Machine-learning estimates, not calculations

{"compound": "hexagonal TaB2(10-11) on top of MAX-phase V2GaC(10-10)", "method": "ML-predicted r2SCAN+rVV10", "work of separation [J m⁻²]": 1.78}